At the ML-r2SCAN+rVV10 with HSE06 band edges level, I4/m Ga2Te5(101) on P63/mmc WSe2(0001), fit 2 shows a valence-band edge of the film above that of the substrate of -0.35 eV.